Surrogate-model predictions

- film of cubic ZrMo2(111) on L12 ScRh3(100): ML-r²SCAN+rVV10 work of separation 5.62 J/m²
- K(110) on RuB2(210) (ruthenium diboride structure): ML-r²SCAN+rVV10 (remark: this method has passed no lab check, and failed one on pairs that react) work of separation 1.35 J/m²
- film of orthorhombic Ag2O3(110) on tetragonal KInTe2(110): ML-r²SCAN+rVV10 work of separation 1.7 J/m²
- film of face-centered cubic Rh(100) on orthorhombic BaAg2(112): ML-r²SCAN+rVV10 work of separation 2.85 J/m²
- film of Pt3Sn(111) on β-YF3-structured YF3(001): ML-r²SCAN+rVV10 (remark: this method failed a lab check: a work of adhesion's change between two substrates) work of separation 0.63 J/m²
- film of cubic YbHg(110) on cubic ZrO2(111): ML-r²SCAN+rVV10 (remark: this method failed a lab check: work of separation) work of separation 1.33 J/m²
- film of monoclinic Nb6C5(11-1) on tetragonal K2UO4(001): ML-r²SCAN+rVV10 (remark: this method failed a lab check: work of separation) work of separation 1.4 J/m²
- film of Ca(001) on Nb-ended aluminium diboride-structured NbB2(0001): ML-r²SCAN+rVV10 (remark: this method has passed no lab check, and failed one on pairs that react) work of separation 2.03 J/m²
- P213 RhSi(111) on R-3 CaSnF6(01-12): ML-r²SCAN+rVV10 (remark: this method failed a lab check: work of separation) work of separation 0.58 J/m²
- Fm-3m GeTe(100) on Fd-3m Ge(111): ML-r²SCAN+rVV10 work of separation 1.28 J/m²
- film of hexagonal LaCu2(10-10) on cubic SrF2(110): ML-r²SCAN+rVV10 (remark: this method failed a lab check: work of separation) work of separation 0.99 J/m²
- film of rhombohedral BiI3(0001) on trigonal SrMg2N2(0001): ML-r²SCAN+rVV10 work of separation 0.38 J/m²